{"compound": "Na₃Co₂GeF₁₃", "space_group": "No. 15", "method": "ML-r2SCAN+U", "remark": "without LO-TO splitting", "highest zone-center phonon [cm-1]": 663}
{"compound": "Ca2O3", "space_group": "P63mc", "method": "ML-HSE06 with spin-orbit coupling where it matters, averaged at 300 K, over all directions", "mean hole mass in HSE06 [mₑ]": 2.36}
{"compound": "LaMnVBiO6", "space_group": "Pnma", "method": "ML-DFT-HSE06", "electronic permittivity": 5.47}
{"compound": "Sr₀.₅Pb₀.₅SnO₃–BaZr₀.₅Ti₀.₅O₃ heterointerface on SrTiO₃(001)", "method": "an ML model of a dielectric-dependent hybrid+SOC", "remark": "this method failed a lab check", "hole barrier from the first layer into the second [eV]": 0.73}
{"compound": "antimony thiophosphate (SbPS₄)", "space_group": "No. 2", "system": "F-on-S substitution (FS), in the growth environment that most promotes this defect", "method": "ML-r2SCAN+rVV10 with HSE06 band edges", "remark": "further charges may be stable", "formation energy with Fermi level in mid gap [eV]": 0.78}
{"compound": "Ti₃Mo₅Pt₂", "space_group": "No. 123", "system": "(111) surface plane", "method": "ML-DFT-r2SCAN", "surface energy [J/m2]": 2.62}
{"compound": "La2B4O9", "space_group": "P-1", "method": "ML-DFT-r2SCAN", "estimated band gap [eV]": 5.24}
{"compound": "U6Ge2Bi3Te", "space_group": "C2/m", "method": "ML-r2SCAN+rVV10", "plasma frequency [eV]": 1.48}
{"compound": "Ca₃Au₄Si₄", "space_group": "No. 217", "system": "Au–Si antisite pair, charge: 0", "method": "ML-DFT-r2SCAN", "energy to exchange two nearby atoms [eV]": 0.97}
{"compound": "film of rocksaline MgMoN₂ (101̄0) on cubic Si (111)", "method": "ML-r2SCAN+rVV10 with HSE06 band edges", "valence offset (film less substrate) [eV]": 0.70}
{"compound": "amorphous As13Te54Se33", "method": "ML-r2SCAN+rVV10", "remark": "a learned potential made the glass", "density [g/cm³]": 5.22}
{"compound": "LaY₃Ta₁₂O₃₆", "space_group": "No. 8", "system": "(010) surface plane", "method": "ML-DFT-r2SCAN", "ionization potential [eV]": 6.87}
{"compound": "ZnNb₂VSe₁₀", "space_group": "No. 43", "method": "ML-DFT-HSE06", "estimated band gap [eV]": 0.69}
{"compound": "Zn₂HfO₄", "space_group": "No. 12", "system": "Li-on-Zn substitution (LiZn), in the growth environment that most promotes this defect", "method": "ML-r2SCAN with HSE06 band edges", "remark": "further charges may be stable", "formation energy with Fermi level in mid gap [eV]": 0.41}
{"compound": "fcc Cu (111) with an orthorhombic Rb₂PtS₂ (001) overlayer", "method": "ML-r2SCAN+rVV10", "remark": "this method failed a lab check", "work of separation [J/m²]": 0.55}
{"compound": "cadmium selenide (CdSe)", "space_group": "No. 216", "method": "ML-r2SCAN+rVV10", "mean linear thermal expansion at 300 K [ppm/K]": 3.4}
{"compound": "K₈HfNb₇O₂₄", "space_group": "No. 160", "system": "neutral O vacancy defect (VO), in the oxygen-rich limit", "method": "ML-DFT-r2SCAN", "formation energy [eV]": -0.15}
{"compound": "Lu₇Cu₃Te₁₂", "space_group": "No. 1", "method": "ML-r2SCAN+rVV10", "bulk modulus [GPa]": 45.0}
{"compound": "amorphous Zr₀.₉Sc₀.₁Ox", "method": "ML-r2SCAN with HSE06's shift", "remark": "a learned potential made the glass; this method failed a lab check", "estimated Tauc gap [eV]": 5.08}
{"compound": "C₇H₅BeClNO₂", "space_group": "No. 1", "method": "ML-r2SCAN+rVV10", "electron effective mass [m_e]": 6.3}
{"compound": "Fe₅As₂Rh₁₂W₅", "space_group": "No. 74", "method": "ML-DFT-r2SCAN", "plasma frequency [eV]": 2.87}
{"compound": "BiGaO₃", "space_group": "No. 11", "system": "(101̄) surface plane, from the bulk band edges", "method": "ML-DFT-r2SCAN", "ionization potential [eV]": 5.80}
{"compound": "LuNb2O5N", "space_group": "Pc", "method": "ML-HSE06, on the structure from HSEsol", "electronic permittivity in HSE06": 5.49}
{"compound": "Ba₀.₅Pb₀.₅TiO₃–CaSnO₃ heterointerface on GdScO₃(001)", "method": "an ML model of a dielectric-dependent hybrid+SOC", "remark": "this method failed a lab check", "hole barrier from the first layer into the second [eV]": 1.68}